Machine-learning estimates, not calculations

crystal & functional & remark & result \\
\hline
Ta$_2$Se (001) [P4/nmm]/Cu$_3$VS$_4$ (100) [P$\bar{4}$3m] interface & ML-estimated r2SCAN+rVV10 & this method failed a lab check: work of separation & work of separation per unit area 0.6 J/m2 \\
Ru (10$\bar{1}$1) [P6$_3$/mmc]/Ti (0001) [P6$_3$/mmc] interface & ML-estimated r2SCAN+rVV10 & - & work of separation per unit area 6.4 J/m2 \\
Cu$_2$GeSe$_3$ (010) [Cc]/InOF (100) [Fddd] interface & ML-estimated r2SCAN+rVV10 & - & work of separation per unit area 0.8 J/m2 \\
YZn (100) [Pm$\bar{3}$m]/Tm (0001) [P6$_3$/mmc] interface & ML-estimated r2SCAN+rVV10 & - & work of separation per unit area 2.6 J/m2 \\
Pd (111) deposited on BaF$_2$ (111) & ML-estimated r2SCAN+rVV10 & this method failed a lab check: a work of adhesion's change between two substrates & interface separation energy 0.7 J/m2 \\
Pm-3m TiTc(111) on Pa-3 PdAs2(111) & ML-estimated r2SCAN+rVV10 & - & work of separation per unit area 4.7 J/m2 \\
Si$_3$N$_4$ (10$\bar{1}$0) [P6$_3$/m]/SrCN$_2$ (01$\bar{1}$2) [R$\bar{3}$m] interface & ML-estimated r2SCAN+rVV10 & - & work of separation per unit area 1.5 J/m2 \\
Sm$_2$O$_2$S (0001) [P$\bar{3}$m1]/OsP$_2$ (010) [Pnnm] interface & ML-estimated r2SCAN+rVV10 & - & work of separation per unit area 1.1 J/m2 \\
Cu (111) [Fm$\bar{3}$m]/MoO$_2$ (100) [P4$_2$/mnm] interface & ML-estimated r2SCAN+rVV10 & - & work of separation per unit area 1 J/m2 \\
ZrMo$_2$ (110) [Fd$\bar{3}$m]/Ir$_3$Ge$_7$ (110) [Im$\bar{3}$m] interface & ML-estimated r2SCAN+rVV10 & - & work of separation per unit area 4 J/m2 \\
Zr (0001) deposited on KCl (001) & ML-estimated r2SCAN+rVV10 & this method failed a lab check: a work of adhesion's change between two substrates & interface separation energy 0.6 J/m2 \\
Ba$_2$In$_2$O$_5$ (100) [Ima2]/InGaO$_3$ (11$\bar{2}$0) [P6$_3$/mmc] interface & ML-estimated r2SCAN+rVV10 & - & work of separation per unit area 2.4 J/m2 \\
Gd$_2$BiO$_2$ (001) [I4/mmm]/V$_2$AlC (0001) [P6$_3$/mmc] interface & ML-estimated r2SCAN+rVV10 & - & work of separation per unit area 3.2 J/m2 \\
WB (001) [I4$_1$/amd]/LaSb (100) [Fm$\bar{3}$m] interface & ML-estimated r2SCAN+rVV10 & - & work of separation per unit area 1.8 J/m2 \\
Cu (001) deposited on B-terminated ScB$_2$ (11$\bar{2}$1) & ML-estimated r2SCAN+rVV10 & this method has passed no lab check, and failed one on pairs that react & interface separation energy 3.4 J/m2 \\
ScSi (111) [Cmcm]/Bi$_2$O$_2$Se (112) [I4/mmm] interface & ML-estimated r2SCAN+rVV10 & this method failed a lab check: work of separation & work of separation per unit area 1.3 J/m2 \\
P4/mbm KAlF4(001) on C2/c BiVO4(010) & ML-estimated r2SCAN+rVV10 & - & work of separation per unit area 0.3 J/m2 \\
RuGe (100) [P2$_1$3]/Sr$_4$As$_2$O (001) [I4/mmm] interface & ML-estimated r2SCAN+rVV10 & - & work of separation per unit area 2 J/m2 \\
Pm-3m LaMg(110) on P4/mmm NbIr(110) & ML-estimated r2SCAN+rVV10 & - & work of separation per unit area 3 J/m2 \\
Sr (111) deposited on RhSi (110) & ML-estimated r2SCAN+rVV10 & this method has passed no lab check, and failed one on pairs that react & interface separation energy 2.2 J/m2 \\
LaCd (100) [Pm$\bar{3}$m]/Y$_3$Ge$_5$ (001) [Fdd2] interface & ML-estimated r2SCAN+rVV10 & - & work of separation per unit area 2.4 J/m2 \\
Pm-3n Mo3Ge(100) on Fm-3m Li2Se(111) & ML-estimated r2SCAN+rVV10 & this method failed a lab check: work of separation & work of separation per unit area 1 J/m2 \\
Nb$_3$Sn (100) [Pm$\bar{3}$n]/Zr$_2$Si (101) [I4/mcm] interface & ML-estimated r2SCAN+rVV10 & - & work of separation per unit area 3.8 J/m2 \\
TbMg (111) [Pm$\bar{3}$m]/La$_{10}$Si$_8$O$_3$ (10$\bar{1}$0) [P6/mmm] interface & ML-estimated r2SCAN+rVV10 & - & work of separation per unit area 1.7 J/m2 \\
AlP (110) [F$\bar{4}$3m]/ScPtSb (110) [F$\bar{4}$3m] interface & ML-estimated r2SCAN+rVV10 & - & work of separation per unit area 1.3 J/m2 \\
Sc (0001) deposited on NbC (110) & ML-estimated r2SCAN+rVV10 & this method has passed no lab check, and failed one on pairs that react & interface separation energy 4.7 J/m2 \\
Li (110) [Im$\bar{3}$m]/MoN (10$\bar{1}$1) [P6$_3$mc] interface & ML-estimated r2SCAN+rVV10 & - & work of separation per unit area 2.5 J/m2 \\
Ra (110) [Im$\bar{3}$m]/Hf$_5$Te$_4$ (100) [I4/m] interface & ML-estimated r2SCAN+rVV10 & - & work of separation per unit area 0.7 J/m2 \\
Fd-3m LuIr2(100) on Ibam Ti6Ge5(010) & ML-estimated r2SCAN+rVV10 & - & work of separation per unit area 3.9 J/m2 \\
Pm-3m TmAu(110) on P213 FeSi(110) & ML-estimated r2SCAN+rVV10 & this method failed a lab check: work of separation & work of separation per unit area 3 J/m2 \\
Fd-3m LaPt2(110) on F-43m GaAs(110) & ML-estimated r2SCAN+rVV10 & this method failed a lab check: work of separation & work of separation per unit area 1.9 J/m2 \\
LaZn (100) [Pm$\bar{3}$m]/CuAlO$_2$ (01$\bar{1}$2) [R$\bar{3}$m] interface & ML-estimated r2SCAN+rVV10 & this method failed a lab check: work of separation & work of separation per unit area 1.3 J/m2 \\